# Learned estimates of DFT results for possibly hypothetical materials

compound	space group	method	remark	result
Ca3 Ge1 Pt12	P4/mmm	ML-DFT-r2SCAN	-	phonon-limited resistivity at 300 K 39.2 μΩ cm
Si–amorphous Nb0.8Mg0.2O1.89N0.21 interface	-	ML-r²SCAN with hybrid band edges	a learned potential made the glass; this method failed a lab check	electron barrier 0.18 eV